ML estimates for real and hypothetical materials

Within an ML model of the study of a defect (r²SCAN, against HSE06's band edges, with one trapped carrier's self-interaction removed), interstitial Na in BeGaSiBN4 [I-4] (remark: further charges may be stable) is found to have a defect formation enthalpy at mid-gap EF under the growth conditions most favourable to the defect of 7.01 eV.
Within ML-HSE, NSOCl7 [P1, no. 1] is found to have a predicted Eg of 3.54 eV.
Ga3Al on amorphous HfO2 with 2 O/nm² between them was studied in ML-r²SCAN (remark: a learned potential made the glass), where its work of separation W_sep without relaxation equals 2.36 J m⁻².
Within ML-r²SCAN, Sc2Mg2AgAu2Zn [P-4m2, no. 115] is found to have a bulk modulus B of 92 GPa.
Within ML-r²SCAN, Rb6NaSe3F21 [P-3m1, no. 164] is found to have a hole effective mass mp* of 19.2 m₀.
Within ML-r²SCAN, MgZrAu2Mn2 [Pnma] is found to have a plasma frequency of 2.48 eV.
Within ML-r²SCAN with HSE06 band edges, PdTe2 on β-Ga2O3(100) (remark: this method failed a lab check) is found to have an n-SBH of 1.09 eV.
the interface between NbAu2 and Si (001), with Bi segregated at the interface was studied in ML-r²SCAN with HSE06 band edges (remark: this method failed a lab check), where its n-SBH equals 0.45 eV.
Within ML-r²SCAN with HSE06's shift, Pb–As glass (15 at.% Pb and 85 at.% As) (remark: a learned potential made the glass; this method failed a lab check) is found to have a predicted band gap energy by the Tauc method of 0.70 eV.
Within ML-r²SCAN+rVV10, monolayer MoSSe (Se side down) on TiC(100) is found to have an ideal work of separation (unrelaxed) of 0.45 J m⁻².
Within ML-r²SCAN, ZnGa2Cu2SiTeS6 [Pmn2_1, no. 31] is found to have an ε∞ (r2SCAN) of 6.99.
Within ML-r²SCAN+U, with PBEsol+U's ε∞, KFe(SeO4)2 [C2/m, no. 12] is found to have a static dielectric constant of 9.4.
Within ML-r²SCAN+rVV10, Fm-3m TaC(100) on P42/mnm Ti2N(110), fit 3 (remark: this method failed a lab check) is found to have a W_sep of 3.84 J m⁻².
Within ML-r²SCAN, BaB2Te4 [P21/c] (at 300 K) is found to have an isotopically pure lattice thermal conductivity of 0.77 W/mK.
Within ML-r²SCAN+rVV10, amorphous Co18Ge14Te58S10 (remark: a learned potential made the glass) is found to have a mass density of 5.39 g/cm^3.
Within ML-r²SCAN+rVV10 with HSE06 band edges, the MgBr2 (0001) (P-3m1)/Cu2ZnGeS4 (110) (I-42m) interface is found to have a valence band lineup (MgBr2 measured from Cu2ZnGeS4) of -1.88 eV.
Within ML-r²SCAN, Y6Ga12GeRh18 [Pm-3n, no. 223] is found to have a room-temperature resistivity of 32.6 uOhm cm.
Within ML-r²SCAN, crystalline IrW on amorphous HfO2 (remark: a learned potential made the glass) is found to have a work of separation W_sep without relaxation of 2.91 J m⁻².
Within ML-r²SCAN, the (100) surface of Ge2HfGa [Fm-3m] is found to have a surface energy σ of 0.63 J m⁻².
Cs3DyAc2S6 [C2/m, no. 12] was studied in ML-r²SCAN+rVV10, where its hole effective mass mp* equals 1.50 m₀.
Y3LaSi3 [Cmcm, no. 63] was studied in ML-r²SCAN, where its predicted Eg equals 0.00 eV.
Within ML-r²SCAN+U, ordered Sr1.5Ca0.5AlVO5 [P2_12_12, no. 18] is found to have an elastic shear modulus of 77 GPa.
the Cu3Au (111)–orthorhombic perovskite-structured CaTiO3 (100) interface was studied in ML-r²SCAN+rVV10 with HSE06 band edges, where its n-SBH equals 0.28 eV.
Within ML-r²SCAN+rVV10 with HSE06 band edges, the Zn (0001)–Ti-terminated orthorhombic perovskite-structured CaTiO3 (010) interface is found to have an n-SBH of 0.36 eV.
V5As4 [I4/m, no. 87] was studied in ML-r²SCAN (remark: without LO-TO splitting), where its highest Γ-point phonon frequency equals 324 cm⁻¹.
the Ar (111) (Fm-3m)/AlP (110) (F-43m) interface was studied in ML-r²SCAN+rVV10 (remark: this method failed a lab check), where its W_sep equals 0.12 J m⁻².
ordered HfSe1.5S0.5 [Pmn2_1, no. 31] was studied in ML-r²SCAN, where its static dielectric constant equals 30.7.
RbNaMgCl4(11-1) [P2_1/c, no. 14] (from the bulk band edges) was studied in ML-r²SCAN, where its E_vac − E_VBM equals 7.18 eV.
Within ML-r²SCAN with hybrid band edges, amorphous Sc0.7Ca0.3O1.35 on 4H-SiC (remark: a learned potential made the glass; this method failed a lab check) is found to have an electron injection barrier of 0.37 eV.
Al0.72Ba0.12Si0.12Ge0.04Ox glass was studied in ML-r²SCAN with HSE06's shift (remark: a learned potential made the glass; this method failed a lab check), where its predicted band gap energy by the Tauc method equals 5.56 eV.
Within ML-r²SCAN, amorphous SiO2/HfO2 with an oxide layer of 75% B and 25% Ti (remark: a learned potential made the glass; this method failed a lab check; the HfO2 is largely crystalline) is found to have a Vth change of -0.097 V.
K2CuAu4 [Immm] was studied in ML-r²SCAN, where its bulk modulus B equals 47.9 GPa.